ML estimates for real and hypothetical materials:

Formula; Space group; Theory; Interband ε2 (0.75 eV)
SrTa2Zn9; R-3m; ML-r²SCAN; 52